Learned estimates of DFT results for materials that may not exist.

When TbTiO3Br (C2/m) is calculated with ML-hybrid DFT (HSE06) (remark: 4f levels left out), the predicted Eg (direct) is 4.52 eV.

When CaBeGe2N4 (I-4) is calculated with ML-DFT (r2SCAN), the predicted Eg (direct) is 3.31 eV.

We ran ML-r2SCAN+rVV10 on C2H10OGa (P-43m) and found that its predicted Eg (direct) is 5.63 eV.

When LiGe2HS4 (Cm) is calculated with ML-DFT (r2SCAN), the predicted Eg (direct) is 2.32 eV.